One tungsten and one sulfur atom with their lattice sites swapped in triclinic Pb<sub>15</sub>S<sub>48</sub>W (space group P1) (charge: 0) was studied in ML-DFT-r2SCAN, where its formation energy of a pair of neighbouring anti-site defects equals 4.35 eV.

Within ML-DFT-r2SCAN, one platinum and one zirconium atom with their lattice sites swapped in hexagonal Pt<sub>9</sub>TiZr<sub>2</sub> (space group P6<sub>3</sub>/mmc) (charge: 0) is found to have a formation energy of a pair of neighbouring anti-site defects of 2.89 eV.

One germanium and one cobalt atom with their lattice sites swapped in orthorhombic Co<sub>4</sub>Ge<sub>5</sub> (space group Pnma) (charge: 0) was studied in ML-DFT-r2SCAN, where its formation energy of a pair of neighbouring anti-site defects equals 2.64 eV.

Within ML-DFT-r2SCAN, one yttrium and one titanium atom with their lattice sites swapped in cubic PTi<sub>3</sub>Y (space group Pm-3m) (charge: 0) is found to have a formation energy of a pair of neighbouring anti-site defects of 1.24 eV.